crystal, theory, remark, ε(0)
amorphous Co52H23Hf25 (mass density 2.141 g cm⁻³), ML-DFT-r2SCAN, a learned potential made the glass, 16
amorphous Hf69P27La4 oxide, ML-DFT-r2SCAN, a learned potential made the glass, 13
amorphous Ti0.57Al0.43O1.785, ML-DFT-r2SCAN, a learned potential made the glass, 19
amorphous Si0.66Zr0.34O2, ML-DFT-r2SCAN, a learned potential made the glass, 7.4